Estimated by a model fitted to DFT

Calculations on a pair made of a Be atom occupying a Si lattice site and a Zr atom occupying a Si lattice site in α-quartz O2Si (space group P3221) with ML-HSE (remark: shallow levels aren't counted) yield a transition level below conduction band (0/-1) of 5.12 eV.
With ML-predicted HSE, we obtain for a pair made of a Fe atom occupying a Hf lattice site and a Nb atom occupying a Hf lattice site in m-HfO2 (remark: shallow levels aren't counted) a transition level below conduction band (-2/-3) of 0.7 eV.
With estimated HSE, we obtain for a pair made of a vanadium atom occupying a Si lattice site and interstitial Cl in 4H-CSi (space group P63mc) (remark: shallow levels aren't counted) a transition level below conduction band (+2/+1) of 2.53 eV.
With ML-HSE, we obtain for a pair made of an As atom occupying a N lattice site and a Ti atom occupying an Al lattice site in w-AlN (remark: shallow levels aren't counted) a transition level below conduction band (+2/+1) of 5.06 eV.
Calculations on Sn on Zr's site next to interstitial Ni in monoclinic ZrO2 (space group P21/c) with ML-HSE (remark: shallow levels aren't counted) yield a transition level below conduction band (+2/+1) of 3.01 eV.
Calculations on a pair made of a F atom occupying an O lattice site and interstitial Cu in theta-Al2O3 (space group C2/m) with surrogate HSE (remark: shallow levels aren't counted) yield a transition level below conduction band (+3/+2) of 5.03 eV.